Bi3 Cu1 S9 Sn1 Sr2 (Pmc21, No. 26) by ML-HSE06 hybrid DFT → high-frequency dielectric constant 7.71
Ga1 N6 Ni1 Sb1 (P42nm, No. 102) by ML-HSE06 hybrid DFT → high-frequency dielectric constant 7.90
MgBe14Mo3Se18 (P-1) by ML-r2SCAN meta-GGA → r2SCAN electronic dielectric constant 7.15
Ca2 Pb1 Se4 Sn1 (Imm2, No. 44) by ML-HSE06 hybrid DFT → high-frequency dielectric constant 11.0
LuNi2BF10 (P3m1) by ML-r2SCAN+U and HSE06 → high-frequency dielectric constant 2.12
MnS (P63/mmc) by ML-PBEsol+U → high-frequency dielectric constant 8.9
Cs3Rb7I10 (Immm) by ML-HSE06 hybrid DFT → high-frequency dielectric constant 2.69
La2 Mg1 O4 (I4/mmm, No. 139) by ML-HSE06 hybrid DFT → high-frequency dielectric constant 4.16